Machine-learning estimates, not calculations

formula & functional & remark & ideal work of separation [J/m^2] \\
\hline
Pd$_5$B$_2$ (201)/CuBS$_2$ (103) stack & ML-estimated r²SCAN+rVV10 & this method failed a lab check: work of separation & 1.9 \\
Pm-3m TbZn(111) on P63/mmc Zr(10-11) & ML-estimated r²SCAN+rVV10 & - & 2.75 \\
Fd-3m LuRh2(110) on R-3m Ti5Al2C3(0001) & ML-estimated r²SCAN+rVV10 & - & 4.58 \\
Ni$_3$Si (110)/CsCuO (100) stack & ML-estimated r²SCAN+rVV10 & this method failed a lab check: work of separation & 1.67 \\
Fm-3m CrN(100) on F-43m CdTe(100) & ML-estimated r²SCAN+rVV10 & - & 0.66 \\
Ti$_2$GaC (0001)/TiAl$_3$ (112) stack & ML-estimated r²SCAN+rVV10 & - & 3.95 \\
Mo$_3$B$_2$ (110)/cubic HfO$_2$ (110) stack & ML-estimated r²SCAN+rVV10 & this method failed a lab check: work of separation & 2.05 \\
Se (10-10)/MgGeO$_3$ (110) stack & ML-estimated r²SCAN+rVV10 & - & 0.34 \\
TaC (100)/YSi (111) stack & ML-estimated r²SCAN+rVV10 & - & 1.66 \\
Tm (0001)/Mg$_2$Ge (110) stack & ML-estimated r²SCAN+rVV10 & this method failed a lab check: work of separation & 2.06 \\
Y(0001) on NbB(010) (CrB structure) & ML-estimated r²SCAN+rVV10 & this method has passed no lab check, and failed one on pairs that react & 3.35 \\
P4/nmm HfSiS(001) on P4/nmm NdOCl(001) & ML-estimated r²SCAN+rVV10 & this method failed a lab check: work of separation & 0.28 \\
Zr$_2$Si (001)/SnO$_2$ (110) stack & ML-estimated r²SCAN+rVV10 & this method failed a lab check: work of separation & 4.92 \\
Pt (100)/ZrRu (111) stack & ML-estimated r²SCAN+rVV10 & - & 4.87 \\
CsICl$_2$ (11-20)/Ge (111) stack & ML-estimated r²SCAN+rVV10 & - & 0.88 \\
MgPd (110)/trigonal SiO$_2$ (10-11) stack & ML-estimated r²SCAN+rVV10 & this method failed a lab check: work of separation & 2.4 \\
P-3m1 Co2AlSi2(01-11) on Cmce Ga(001) & ML-estimated r²SCAN+rVV10 & - & 1.86 \\
SrSnO$_3$ (010)/Cu$_2$CdSnS$_4$ (001) stack & ML-estimated r²SCAN+rVV10 & - & 0.78 \\
Ta$_2$Ni (101)/LiPb (10-11) stack & ML-estimated r²SCAN+rVV10 & - & 2.56 \\
MnTe (10-10)/Ag$_3$PSe$_4$ (010) stack & ML-estimated r²SCAN+rVV10 & - & 0.49 \\
YGe (001)/ScTe (10-10) stack & ML-estimated r²SCAN+rVV10 & - & 0.65 \\
Fe (110)/Ta-terminated Ta$_2$AlC (0001) (211 MAX structure) interface & ML-estimated r²SCAN+rVV10 & this method has passed no lab check, and failed one on pairs that react & 5.1 \\
Mo (110)/VSi$_2$ (11−21) (C40 structure) interface & ML-estimated r²SCAN+rVV10 & this method has passed no lab check, and failed one on pairs that react & 4.41 \\
Ag (111)/Al-terminated LiAlO$_2$ (101) (γ-LiAlO2 structure) interface & ML-estimated r²SCAN+rVV10 & this method failed a lab check: a work of adhesion's change between two substrates & 0.91 \\